Calculated results with some random noise added

o-hafnia in Pca2_1, complex formed by hafnium-site zirconium and the oxygen self-interstitial (Zr_Hf–O_i) by approximate HSE06 -> (0/2-) charge transition level above the VBM 2.25 eV
beta-gallium(III) oxide, oxygen-site sulfur (S_O) by approximate HSE06 (remark: S_O(+4) may not be converged; the host may rearrange around S_O(+4)) -> (4+/2+) charge transition level above the VBM 0.98 eV